All results below come from a machine-learned surrogate that estimates what the named method would give; none is a calculation or measurement. Some random noise has been added.

The value we adopt for the ML-r2SCAN+rVV10 interfacial work of separation of IrO2(110) (rutile structure) coated with Ni(111), with 7.5e14 S atoms per square centimetre at the boundary (remark: this method has passed no lab check, and failed one on pairs that react) is 1.43 J/m².
Checked the ML-r2SCAN+rVV10 relaxed film-substrate work of separation for Co2Si-type Ni2Si(100) coated with Mo(110), with 12.9 atoms/nm² of O at the boundary (remark: this method has passed no lab check, and failed one on pairs that react) and got about 1.3 J/m2.
The ML-r2SCAN number for the relaxed work of separation (impurity left on the energetically preferred surface) of NiGe(111) (MnP structure) coated with Cd(0001), with 4.9e14 N atoms per square centimetre at the boundary (remark: not checked against measurements) is 0.76 J/m2.
For a film of Co(0001) on X2 oxyorthosilicate-type Y2SiO5(001) with a sheet density of 3.1e14 S atoms per cm² at the interface (remark: not checked against measurements), we find the ML-r2SCAN interfacial work of separation to be 0.85 J/m².
ML-r2SCAN relaxed work of separation (impurity left on the energetically preferred surface) for the Nb(110)/Si-ended X1 oxyorthosilicate-type La2SiO5(010) boundary decorated with S at 3/4 monolayer coverage (remark: not checked against measurements): about 0.27 J/m².
The ML-r2SCAN+rVV10 prediction for the relaxed work of separation (cost per unit area of detaching the film, with the impurity on the more favourable face) of In(101) bonded to La-ended X1 oxyorthosilicate-type La2SiO5(010) with 1/4 ML of Si in between (remark: this method failed a lab check: a work of adhesion's change between two substrates) is 0.9 J/m².
We report the ML-r2SCAN interfacial work of separation (both surfaces relaxed, impurity retained by the one that binds it more strongly) for W(110) on N-ended TaN(11-21) (ε-TaN structure) with 0.35 ML of C between them (remark: not checked against measurements) as about 2.9 J/m².
If you need the relaxed work of separation (cost per unit area of detaching the film, with the impurity on the more favourable face) for Co(0001)/Al-ended V2AlC(0001) (211 MAX structure) with O at a dose of 1.2e15 cm^-2 between film and substrate (remark: this method has passed no lab check, and failed one on pairs that react), ML-r2SCAN+rVV10 gives about 1.4 J/m².
According to ML-r2SCAN, the relaxed adhesion energy (work per area to split the interface, minimized over which surface keeps the impurity) for the Ag(001)/bixbyite-type Sc2O3(110) stack with O at 8.1 atoms per nm² between the layers (remark: not checked against measurements) equals 0.91 J/m².
Property: relaxed adhesion energy (work per area to split the interface, minimized over which surface keeps the impurity); system: W(110) on Co-ended FeSi-type CoSi(111) with B impurities at 1.3e15 cm⁻² where the two meet (remark: this method has passed no lab check, and failed one on pairs that react); ML-r2SCAN+rVV10 value: 3.8 J/m2.
Q: What is the ML-r2SCAN+rVV10 relaxed adhesion energy (work per area to split the interface, minimized over which surface keeps the impurity) for Bi(0001)/polar orthorhombic hafnia-type HfO2(110) with 4.8 atoms of C per square nanometre between film and substrate (remark: this method failed a lab check: a work of adhesion's change between two substrates)? A: 0.4 J/m2.
Note on Pd(111) on CaO(110) (rock salt structure) with C at an areal density of 3.1 nm^-2 between them (remark: not checked against measurements): work of separation (relaxed separated slabs minus the joined interface, per unit area, with the impurity on its preferred side) with ML-r2SCAN is 1.9 J/m².
For a system consisting of Mg(0001) deposited over H at an areal density of 3.7 nm^-2 on V-ended A15-type V3Si(001) (remark: not checked against measurements), the ML-r2SCAN relaxed interfacial work of separation is about 1.68 J/m2.
What does ML-r2SCAN give for the relaxed work of separation of an interface holding an amount of Mg equivalent to 0.59 ML between Re(0001) and molybdenum disilicide-type MoSi2(001) (remark: not checked against measurements)? about 2.1 J/m2.
In ML-r2SCAN+rVV10, the relaxed work of adhesion associated with rock salt-type TaN(110) coated with W(110), with S at a dose of 3.7e14 cm^-2 at the boundary (remark: this method has passed no lab check, and failed one on pairs that react) is 2.4 J/m².
For rock salt-type TiN(110) coated with Co(0001), with B at 3.2 atoms per nm² at the boundary (remark: not checked against measurements), the relaxed interfacial work of separation at the ML-r2SCAN level of theory is about 3.98 J/m².
With the ML-r2SCAN functional, the work of separation after relaxation for Ta(110) deposited over O at a coverage of 1/3 ML on Ti5Si3(10-10) (Mn5Si3 structure) (remark: not checked against measurements) works out to 3.2 J/m².
The relaxed work of separation (cost per unit area of detaching the film, with the impurity on the more favourable face) that ML-r2SCAN+rVV10 assigns to Pd(001) in contact with C-ended WC(0001) (tungsten carbide structure) across an interface containing H at an areal density of 5.7 nm^-2 (remark: this method has passed no lab check, and failed one on pairs that react) is 3.23 J/m2.
